To the reader: each result here is what a machine-learned model estimates the named functional would give, not a calculation or measurement. Some random noise has been added.

Method: ML-r²SCAN; property: interfacial segregation energy (energy at the preferred interface site, taking the semiconductor interior as zero); structure: Sb on the Si sublattice where Ag (fcc) meets Si(110) (remark: an idealized interface); value: about -1.1 eV.
System: one Li atom in an interstitial position at the buried interface of Zr$_2$Cu (relaxed from COD 1524981)-covered Si(001) (remark: an idealized interface); functional: ML-r²SCAN; segregation energy per dopant atom: 0.23 eV.
We consider Si substituting for Ge located at the Ge(111)/Zr$_3$Si$_2$ boundary (remark: an idealized interface), for which the ML-r²SCAN interface segregation energy (lowest-energy interface site minus semiconductor bulk site) is -0.2 eV.
With exchange and correlation described by ML-r²SCAN, the interface segregation energy (lowest-energy interface site minus semiconductor bulk site) for the HfN/Si(001) heterointerface hosting H at an interstitial site (remark: an idealized interface) is -1.22 eV.
